Estimated by a model fitted to DFT

With ML-HSE06, we obtain for substitutional W on the Hf sublattice next to a C_i interstitial in monoclinic HfO2 a binding energy of the neutral pair of 1.47 eV.
With ML-estimated HSE06, we obtain for B replacing C next to interstitial vanadium in 4H-SiC a binding energy (positive if they attract) (between neutral defects) of 2.86 eV.
Calculations on N at a site normally held by O and Ta occupying one Al site side by side in alpha-Al2O3 in R-3c with ML-estimated HSE06 yield a pair binding energy at total charge 0 of 1.11 eV.